ML estimates for known or invented materials (not first-principles results):

* Y3Al on amorphous HfO2 with 7 O/nm² between them: ML-r²SCAN (remark: a learned potential made the glass) rigid work of separation 3.54 J/m2
* largely disordered Zr3Pt on amorphous Al2O3: ML-r²SCAN (remark: a learned potential made the glass) rigid work of separation 3.88 J/m2
* Na2ZnSiS4 (I-42m), (301) surface: ML-r2SCAN+rVV10 specific surface energy 0.51 J/m2
* MgO, fluorine incorporated on the oxygen sublattice, under the most favorable growth conditions for the defect: ML-r2SCAN with HSE06 band edges (remark: further charges may be stable) ΔH_f (E_F = E_VBM + E_g/2) -0.53 eV
* a-Ti0.85Si0.15O2: ML-r²SCAN (remark: a learned potential made the glass) static k value 23.2
* Y8Pt5C12 (#12): ML-GGA-PBEsol intrinsic resistivity at 300 K 86 uOhm cm
* Cu3Sn (#139): ML-r²SCAN intrinsic resistivity at 300 K 6.6 uOhm cm
* NbN2 (#139): ML-r²SCAN bulk modulus B 231 GPa